This document contains no calculations or measurements, only machine-learned estimates of what each named method would give. Some random noise has been added.

The relaxed separation energy per unit area obtained with estimated r²SCAN+rVV10 for Y(0001) on MoB(112) with Cr at 5.2 atoms per nm² trapped beneath the film (remark: this method has passed no lab check, and failed one on pairs that react) is 3.76 J/m^2.
The estimated DFT (r2SCAN) value of the bulk-to-interface transfer energy (dopant energy at the best interface site minus that in the semiconductor) for an extra Mo atom between lattice sites located at the Si(110)/V₃Sn (relaxed from COD 1540204) boundary (remark: an idealized interface) is -2.1 eV.
We consider In(101) in contact with MoSi-terminated Mo₃Si(001) across an interface containing Zr at a dose of 9.3e14 cm^-2 (remark: not checked against measurements), for which the estimated DFT (r2SCAN) relaxed separation energy per unit area is 2.2 J/m^2.
For a Co interstitial paired with a H substitutional in diamond-cubic Ge, the binding energy (positive if they attract) (between neutral defects) at the estimated hybrid DFT (HSE06) level of theory is about 2.6 eV.
Using estimated hybrid DFT (HSE06), we find that the E_bind (neutral pair from neutral constituents, energy released on pairing) for the arsenic vacancy neighboring gold in an interstitial position in CuAu-I ordered In0.5Ga0.5As (an ordered alloy) is 2.5 eV.
The relaxed work of separation (impurity left on the energetically preferred surface) that estimated r²SCAN+rVV10 assigns to a layer of TiN(001) on a substrate of NiSi₂(110) with 8.6 atoms/nm² of N sandwiched between them (remark: this method has passed no lab check, and failed one on pairs that react) is 2.9 J/m^2.
